Surrogate-model predictions

formula  theory  remark  work of separation [J/m²]
cubic Ni(111)/tetragonal Gd2BiO2(001) junction  ML-predicted r²SCAN+rVV10  -  3
hexagonal Pt2Ge(10-11)/tetragonal AgAlS2(101) junction  ML-predicted r²SCAN+rVV10  this method failed a lab check: work of separation  1.3
P6/mmm TaB2(10-11) on Pbcn Rh2S3(001)  ML-predicted r²SCAN+rVV10  this method failed a lab check: work of separation  1.9
cubic Co2MnAl(110)/rhombohedral KNdTe2(10-14) junction  ML-predicted r²SCAN+rVV10  this method failed a lab check: work of separation  1.2
P-3m1 PtTe2(0001) on I4/mmm Ca4Bi2O(001)  ML-predicted r²SCAN+rVV10  this method failed a lab check: work of separation  0.5
P42/mnm CrO2(100) on Pm-3m NbIr3(100)  ML-predicted r²SCAN+rVV10  -  2.9
cubic YP(100)/hexagonal Ru2B3(10-12) junction  ML-predicted r²SCAN+rVV10  -  2.2
cubic PdCu3(111)/InSe(0001) (P63/mmc) junction  ML-predicted r²SCAN+rVV10  this method failed a lab check: work of separation  0.9
cubic TbZn(110)/orthorhombic K2PtS2(011) junction  ML-predicted r²SCAN+rVV10  this method failed a lab check: work of separation  1
Mg(0001) deposited on zabuyelite-type Li2CO3(001)  ML-predicted r²SCAN+rVV10  this method failed a lab check: a work of adhesion's change between two substrates  0.3
tetragonal SrMoO4(001)/orthorhombic ZnGeN2(010) junction  ML-predicted r²SCAN+rVV10  -  1.6
Fd-3m TiW(100) [bcc (100)] on Fm-3m NaF(100)  ML-predicted r²SCAN+rVV10  this method failed a lab check: work of separation  1.3
Pm-3m YbIn(111) on I4/mmm Li2CN2(101)  ML-predicted r²SCAN+rVV10  this method failed a lab check: work of separation  0.7
tetragonal Nb5Te4(100)/cubic TmIn3(110) junction  ML-predicted r²SCAN+rVV10  -  1
rhombohedral Pt3Te4(0001)/cubic K2SnCl6(100) junction  ML-predicted r²SCAN+rVV10  this method failed a lab check: work of separation  0.2
orthorhombic LaRh(001)/tetragonal CaCrO4(101) junction  ML-predicted r²SCAN+rVV10  this method failed a lab check: work of separation  2
cubic TiIr3(110)/rhombohedral SrSn2As2(0001) junction  ML-predicted r²SCAN+rVV10  -  2.4
P42/mnm GeO2(100) on Pn-3m Cu2O(110)  ML-predicted r²SCAN+rVV10  -  1.1
Pm-3m TbMg(100) on P31c Si3N4(10-10)  ML-predicted r²SCAN+rVV10  this method failed a lab check: work of separation  3.4
I-4 Zr3Te(110) on P63/mmc Be(0001)  ML-predicted r²SCAN+rVV10  -  3.5
orthorhombic LaLuO3(001)/tetragonal ZnSnAs2(110) junction  ML-predicted r²SCAN+rVV10  -  1.2
cubic ScSb(100)/cubic Ca3PN(100) junction  ML-predicted r²SCAN+rVV10  this method failed a lab check: work of separation  1.2
trigonal HfTe2(0001)/trigonal La2O3(0001) junction  ML-predicted r²SCAN+rVV10  this method failed a lab check: work of separation  0.5
tetragonal NbPd3(101)/cubic Li2Te(111) junction  ML-predicted r²SCAN+rVV10  this method failed a lab check: work of separation  1.3